These calculated values have been blurred a little, so none is exact

HfO2 (Pca21), Al dopant on a Hf site next to a Sc dopant on a Hf site (AlHf–ScHf); approximate HSE (remark: the host may rearrange around Al_Hf–Sc_Hf(0); the host may rearrange around Al_Hf(+1); the host may rearrange around Sc_Hf(+1)); Eb (Fermi level at the host's own trapped hole's level, isolated defects minus complex) 1.04 eV